Machine-learning estimates, not calculations

{"formula": "β-Si3N4", "sg": "P6_3/m", "case": "Be_Si–Sn_Si complex", "xc": "ML-predicted DFT-HSE06", "remark": "shallow levels aren't counted", "E(-2/-4) - E_VBM [eV]": 5.03}
{"formula": "HfO2", "sg": "Pca21", "case": "Te on O's site next to interstitial Li", "xc": "surrogate DFT-HSE06", "remark": "shallow levels aren't counted", "E(-1/-3) - E_VBM [eV]": 5.72}
{"formula": "4H-SiC", "sg": "P6_3mc", "case": "Bi_C–Te_Si complex", "xc": "ML-DFT-HSE06", "association energy for Bi_C^{+1} + Te_Si^{+2} ⇌ (Bi_C–Te_Si)^{+3} (energy released on pairing) [eV]": -0.96}
{"formula": "cubic InP", "sg": "F-43m", "case": "B_In–Ga_P complex", "xc": "surrogate DFT-HSE06", "remark": "shallow levels aren't counted", "E(+4/+2) - E_VBM [eV]": 0.09}
{"formula": "alpha-Al2O3", "sg": "R-3c", "case": "I on O's site next to interstitial Be", "xc": "ML-predicted DFT-HSE06", "association energy for Fermi energy at the conduction band edge (energy released on pairing) [eV]": 0.86}
{"formula": "beta-Ga2O3", "case": "Hf_Ga–La_Ga complex", "xc": "ML-DFT-HSE06", "association energy for Hf_Ga^{+1} + La_Ga^{+1} ⇌ (Hf_Ga–La_Ga)^{+2} (energy released on pairing) [eV]": -0.13}
{"formula": "tetragonal SnO", "case": "Ba_Sn–Sn_O complex", "xc": "surrogate DFT-HSE06", "association energy for neutral defects (energy released on pairing) [eV]": 0.29}
{"formula": "C", "sg": "Fd-3m", "case": "Ga_C–O_C complex", "xc": "ML-predicted DFT-HSE06", "remark": "shallow levels aren't counted", "E(0/-1) - E_VBM [eV]": 3.05}
{"formula": "α-quartz SiO2", "sg": "P3_221", "case": "B hopping between interstitial positions, singly positive", "xc": "ML-predicted DFT-HSE06", "migration barrier [eV]": 1.69}
{"formula": "orthorhombic Si2N2O", "sg": "Cmc2_1", "case": "Zr hopping between interstitial positions, net charge 0", "xc": "ML-estimated DFT-HSE06", "migration barrier [eV]": 1.04}
{"formula": "HfSiO4", "sg": "I4_1/amd", "case": "Al_Hf–Cu_i complex", "xc": "surrogate DFT-HSE06", "remark": "shallow levels aren't counted", "E(+1/0) - E_VBM [eV]": 3.01}
{"formula": "ordered crystalline InGaZnO4", "sg": "P2/m", "case": "P hopping between interstitial positions, singly positive", "xc": "ML-DFT-r2SCAN", "migration barrier [eV]": 1.24}